Estimates, from a fitted model

For each compound: ML-estimated atomic volume [Å³]; ML-estimated heat of formation [eV/atom]
C15H4In2O6U2 [P21/c], 14.25 -0.58
K2USe3, 31.1 -1.59
Rb2U2Mo3O16 [Pna21, No. 33], 17.20 -2.51
Cs2ThAs2S8, 29.6 -1.05
ThB4Os4, 12.54 -0.42
ThSi3Sr3N2O9, 14.26 -3.05
ThPdO4, 13.08 -2.34
Al2UPt5 [I4/mmm], 16.20 -0.92
U6SbTe2, 26.1 -0.46
ThCdF6 [R-3], 13.62 -3.61
U2KBi3O12, 15.34 -2.31
UIr2B, 14.73 -0.65
Sr2ThMnN9, 14.41 -0.52
UFe4S2O13, 12.86 -1.93
NaO7RuTmU, 12.51 -2.78
Mg2U3O9F16, 15.45 -2.75
Cs6BaU3P2O18, 19.02 -2.94
ThGeAu, 22.6 -0.81
CsNpP2O9, 15.88 -2.72
PuPd2, 18.59 -0.77
CdTh, 27.9 -0.21
UBr4O15 [Pbcn, No. 60], 16.29 -0.49
KUTlSe3, 30.6 -1.30
K3Pa6Ag4SO25, 15.31 -2.60